Estimates, from a fitted model

Columns: ML-estimated band-gap energy [electron volts]; ML-estimated enthalpy of formation ΔH_f [eV/atom]
Pb$_{0.9}$Sr$_{0.1}$S (Fm$\bar{3}$m, cubic) | 0.8, -0.67
Ba3Si3Ag6GeS13 | 2.4, -1.00
LaY3Nb6Pd3S24 | 1.0, -1.29
Gd$_{0.002}$Y$_{0.998}$VO$_4$ | 3.8, -3.21
ZnAg$_2$PbSe$_4$ (I$\bar{4}$2m, tetragonal) | 0.8, -0.33
AsSeBr | 2.0, -0.30
K$_{1.8}$Cs$_{0.2}$S | 2.6, -1.33
NaLuSe$_2$ | 3.2, -1.87
Gd2LuPH4O9 | 6.2, -2.70
Ag$_2$Ir$_2$S$_7$ | 0.9, -0.34
Lu0.34Er0.66VO4 | 3.7, -3.16
K0.75Na0.25BiSe2 | 0.9, -0.75
Li$_{0.96}$Zn$_{0.04}$Ge$_{1.95}$Ga$_{0.05}$N$_3$ | 3.8, -0.50
Ti6K2V0.94Sb0.06Cl18 | 2.1, -1.91
CaCuTeF | 2.7, -2.02
K$_6$Cd$_{0.9}$Hg$_{0.1}$Te$_4$ | 2.4, -1.09
Sr$_{2.9}$Ba$_{0.1}$SO$_6$ | 5.5, -2.83
CaTi$_{0.94}$Zr$_{0.06}$S$_3$ | 0.9, -1.82
Sr$_2$V$_2$Te$_2$O$_{11}$ (P2$_1$/m, monoclinic) | 3.1, -2.30
KV$_4$Rb$_{11}$O$_{16}$ | 3.9, -2.33
Eu2PCl | 1.1, -1.99
La$_2$Al$_{0.2}$In$_{0.8}$N$_3$ | 2.0, -1.23
Cs$_2$PdS$_2$ | 1.8, -1.07
La$_3$Zn$_5$Sb$_3$O$_5$ | 0.74, -1.90